ML-r2SCAN+U predicts that NiZnV$_4$O$_{12}$ (P1) (remark: without LO-TO splitting) has a highest Γ-point phonon frequency of 1003 cm-1.

ML-r2SCAN+rVV10 gives Rb2MgBr4 (P21) (remark: without LO-TO splitting) a highest Γ-point phonon frequency of 316 cm-1.

ML-r²SCAN gives Sn$_5$Ta$_3$O$_{12}$F (P6$_3$/m) (remark: without LO-TO splitting) a highest Γ-point phonon frequency of 886 cm-1.

ML-r2SCAN+U predicts that Ba4CoTa10O30 (Imm2) (remark: without LO-TO splitting) has a highest Γ-point phonon frequency of 932 cm-1.

ML-r²SCAN gives (NH$_4$)$_2$Y$_2$Al$_2$P$_4$O$_{16}$(OH)$_2$ (P$\bar{1}$) (remark: without LO-TO splitting) a highest Γ-point phonon frequency of 3650 cm-1.

ML-HSE06 gives TeMoO$_4$ (Pnma) (remark: without LO-TO splitting) a highest Γ-point phonon frequency of 918 cm-1.

ML-r²SCAN gives S2Ge (Pnma) (remark: without LO-TO splitting) a highest Γ-point phonon frequency of 447 cm-1.

ML-r²SCAN gives Ca2NiPtP2 (Pmc21) (remark: without LO-TO splitting) a highest Γ-point phonon frequency of 364 cm-1.

ML-r²SCAN predicts that Y$_3$Mg$_4$Ag (P4/mmm) (remark: without LO-TO splitting) has a highest Γ-point phonon frequency of 244 cm-1.

ML-r²SCAN gives ZnGe(BO$_3$)$_2$ (R$\bar{3}$) (remark: without LO-TO splitting) a highest Γ-point phonon frequency of 1239 cm-1.

ML-r2SCAN+rVV10 predicts that Rb$_3$Tb$_2$Br$_9$ (R$\bar{3}$c) (remark: without LO-TO splitting) has a highest Γ-point phonon frequency of 201 cm-1.

ML-r²SCAN gives Sc$_2$RhSe$_4$ (R3m) (remark: without LO-TO splitting) a highest Γ-point phonon frequency of 288 cm-1.

ML-r²SCAN gives SrLiCeGeSe$_2$O$_2$ (P3m1) (remark: without LO-TO splitting) a highest Γ-point phonon frequency of 637 cm-1.

ML-r²SCAN gives lanthanum lutetium oxide (P4/ncc) (remark: without LO-TO splitting) a highest Γ-point phonon frequency of 646 cm-1.

ML-r²SCAN predicts that AcB$_2$N$_3$ (Cmc2$_1$) (remark: without LO-TO splitting) has a highest Γ-point phonon frequency of 1148 cm-1.

ML-r²SCAN predicts that Ca$_2$PrNaF$_8$ (I4/mmm) (remark: without LO-TO splitting) has a highest Γ-point phonon frequency of 429 cm-1.

ML-r2SCANh gives Y5Hf2Bi3N20 (C2/m) (remark: without LO-TO splitting) a highest Γ-point phonon frequency of 1913 cm-1.

ML-r2SCAN+rVV10 gives Cu$_4$Bi$_2$Ir$_2$Se$_{11}$ (C2/c) (remark: without LO-TO splitting) a highest Γ-point phonon frequency of 255 cm-1.

ML-r2SCANh predicts that olivine-type Mn$_2$SiSe$_4$ (remark: without LO-TO splitting) has a highest Γ-point phonon frequency of 447 cm-1.

ML-r²SCAN predicts that NH4PbF3 (R3c) (remark: without LO-TO splitting) has a highest Γ-point phonon frequency of 3299 cm-1.

ML-r²SCAN gives Zn2MnSnO6 (R3) (remark: without LO-TO splitting) a highest Γ-point phonon frequency of 688 cm-1.

ML-r²SCAN predicts that Ni$_3$SnC (Pm$\bar{3}$m) (remark: without LO-TO splitting) has a highest Γ-point phonon frequency of 535 cm-1.

ML-r2SCAN+rVV10 gives La$_3$AsGeSe$_7$ (P6$_3$) (remark: without LO-TO splitting) a highest Γ-point phonon frequency of 280 cm-1.

ML-r²SCAN predicts that BaIn6B4Sb3Se13 (Pmn21) (remark: without LO-TO splitting) has a highest Γ-point phonon frequency of 850 cm-1.